Crystal	Space group	Method	Result
Mn₃Ni₇Pt₃Rh₄	P3	ML-r2SCAN	plasma frequency 3.38 eV
In₃MoMn	Cmcm	ML-r2SCAN	plasma frequency 2.61 eV
Hf₆CeSe₂	P-62m	ML-r2SCAN	plasma frequency 2.05 eV
CaAgAu	C2/m	ML-r2SCAN	plasma frequency 4.95 eV
Ag2InGeS4	I-4	ML-r2SCAN	plasma frequency 1.76 eV
Ca₂Au₃Sb	Fmmm	ML-r2SCAN	plasma frequency 3.67 eV
CaZnGa	P6₃/mmc	ML-r2SCAN	plasma frequency 5.09 eV
Ca3Zr10Sc3Ga10Ni2	P2	ML-r2SCAN	plasma frequency 1.56 eV
Ba₆Ni₃Pt₆Au	Cmmm	ML-r2SCAN+rVV10	plasma frequency 2.14 eV
YNi2IrB	P4/mmm	ML-r2SCAN	plasma frequency 3.72 eV
DyPtAl	Pnma	ML-r2SCAN, from the Fermi surface	mean plasma frequency 3.65 eV
ZnGaAl₅	P4/mmm	ML-r2SCAN	plasma frequency 9.77 eV
Zr3ScNbN	Cmcm	ML-r2SCAN	plasma frequency 2.88 eV
YSc₂SnN	P4/mmm	ML-r2SCAN	plasma frequency 3.85 eV
CaLaGe	P6₃/mmc	ML-r2SCAN	plasma frequency 2.06 eV
AuRhTe4	P2/m	ML-r2SCAN+rVV10	plasma frequency 2.04 eV